Neural-network predictions for real and hypothetical materials (not simulated directly):

formula  space group  method  elastic shear modulus [GPa]
tetragonal N4SbTi4  #136  ML-r²SCAN  76
Ca2MnSnO6  C2/c  ML-r2SCAN+U  87
monoclinic Hf2La2O7  #14  ML-r²SCAN  57
Ca2LaAg3  Cmmm  ML-r²SCAN  17.6
cubic Cu6Ni12Sn  #204  ML-r²SCAN  71
Ti2TaMo2  I4/mmm  ML-r2SCAN+rVV10  53
orthorhombic C3In4Sn  #51  ML-r²SCAN  30.8
cubic AgCu2In  #225  ML-r²SCAN  26.5
tetragonal AuGa10O2  #139  ML-r²SCAN  27.1
tetragonal AlBa2Ge4Ir3  #115  ML-r²SCAN  31.6
HgGa2As  Cmcm  ML-r²SCAN  17.6
monoclinic Na2O7Sb4  #15  ML-r²SCAN  13.6